Estimates, from a fitted model

# ML-estimated forbidden gap [eV]; ML-estimated characteristic Debye temperature [K]; ML-estimated thermal conductivity [W/(m K)]
Ba5(AlO3)3F | 5.48 348 1.57
rubidium zinc bismuth selenide (RbZnBiSe3) | 1.38 159 0.53
O9Te4Tl2 | 3.33 195 1.15
KCdTe9As7 | 0.89 179 0.70
Sr2MgWSe6 | 1.30 202 0.78
EuHS | 1.85 279 2.91
yttrium ruthenium osmium oxide (Y2Ru1.99Os0.01O7) | 0.71 516 4.34
LiFe(SO3)2 | 3.41 410 2.28
Gd2Tm2CuBi4O13 | 2.14 300 1.50
Sm4Si2Se3O7 | 2.96 354 2.37
hafnium titanium selenide (Hf0.8Ti0.2Se2) | 0.59 198 2.99
cobalt manganese titanium oxide (CoMnTi3O8) | 1.89 559 2.58
Li0.05Ni0.95O | 3.90 602 19.4
gadolinium manganese oxide (Gd2Mn2O7) | 1.97 526 4.23
TeP2O6 | 4.73 319 3.17
K2NdCuS4 | 1.83 267 1.07